Machine-learning estimates for possibly hypothetical materials (not first-principles results):

Crystal; Symmetry; Theory; Remark; Estimated E_gap [eV]
Pb2Ti2Ge11O30; P-31m; ML-HSE; -; 2.8
Dy₂TeS₂; #8; an ML model of an optimally tuned hybrid with spin-orbit coupling; 4f levels left out; 2.4
NdSmCuF₈; #2; ML-HSE; 4f levels left out; 5.2
Ta2VTe6; C2/m; ML-HSE; -; 0.0
Mg₃Te₂Se; #9; ML-HSE; -; 3.2
Bi2Pd2Se; I4/mmm; ML-HSE; -; 0.0
K2RbCl2F2; Cmce; ML-HSE; -; 3.5
Pr2O2S; P-3m1; ML-HSE; 4f levels left out; 3.9